{"compound": "IrTlS2", "space_group": "P-1, triclinic", "system": "T = 300 K", "method": "ML-r2SCAN meta-GGA", "isotope-pure lattice thermal conductivity (LTC) [W/m·K]": 2.0}
{"compound": "Al2CdGeAs4", "space_group": "P-1, triclinic", "system": "temperature: 300", "method": "ML-r2SCAN meta-GGA", "mean κ_lat at room temperature with no phonon–isotope scattering (r2SCAN phonon BTE) [W/m·K]": 13}
{"compound": "Sr4Li3Mg2O6F3", "space_group": "P21/c", "system": "at 300 K", "method": "ML-r2SCAN+U", "isotope-pure lattice thermal conductivity (LTC) [W/m·K]": 2.2}
{"compound": "SSe2", "space_group": "P2/m", "method": "ML-r2SCAN+rVV10", "mean κ_lat at room temperature with no phonon–isotope scattering (r2SCAN phonon BTE) [W/m·K]": 1.5}